Surrogate-model predictions

ML-r2SCAN+rVV10 run on Pm-3m KMgF3(100) on P41212 MgAs4(100) finished: W_sep = 0.33 J/m²
ML-r2SCAN+rVV10 run on Ag(001) on a LaGaO₃(120) (orthorhombic perovskite structure) substrate (remark: this method failed a lab check: a work of adhesion's change between two substrates) finished: W_sep = 0.81 J/m²
ML-r2SCAN+rVV10 run on Sn(110) deposited on MgSiAs₂(100) (remark: this method failed a lab check: work of separation) finished: W_sep = 0.99 J/m²
ML-r2SCAN+rVV10 run on P63/mmc Ru(0001) on Pnma AlO2H(100) (remark: this method failed a lab check: work of separation) finished: W_sep = 0.54 J/m²
ML-r2SCAN+rVV10 run on BeO(11-20) deposited on KBrO₃(11-20) finished: W_sep = 0.65 J/m²
ML-r2SCAN+rVV10 run on Fe₃C(010) deposited on YNi₂(110) finished: W_sep = 3.97 J/m²
ML-r2SCAN+rVV10 run on Al(111) on a VC(001) (rock salt structure) substrate (remark: this method has passed no lab check, and failed one on pairs that react) finished: W_sep = 1.79 J/m²
ML-r2SCAN+rVV10 run on Rb₂CaH₄(001) deposited on LiF(100) finished: W_sep = 0.14 J/m²
ML-r2SCAN+rVV10 run on Mo₃Ge(110) deposited on cubic C(110) (remark: this method failed a lab check: work of separation) finished: W_sep = 4.99 J/m²
ML-r2SCAN+rVV10 run on TaAs₂(20-1) deposited on Ti₈Se₃(20-1) finished: W_sep = 4.03 J/m²
ML-r2SCAN+rVV10 run on Fm-3m PtIn2(110) on P6/mmm HfB2(10-11) finished: W_sep = 2.43 J/m²
ML-r2SCAN+rVV10 run on FePt(001) deposited on Nb₂GaC(0001) finished: W_sep = 5.75 J/m²
ML-r2SCAN+rVV10 run on Ga₂Te₅(121) deposited on ε-GaSe(0001) finished: W_sep = 0.23 J/m²
ML-r2SCAN+rVV10 run on Cu₂ZnSiTe₄(001) deposited on As₂O₅(100) finished: W_sep = 1.38 J/m²
ML-r2SCAN+rVV10 run on P-6m2 MoP(10-11) on P6/mmm YSi2(10-10) finished: W_sep = 2.73 J/m²
ML-r2SCAN+rVV10 run on PrScO₃(100) deposited on CdZnTe₂(100) [zincblende (110)] finished: W_sep = 0.56 J/m²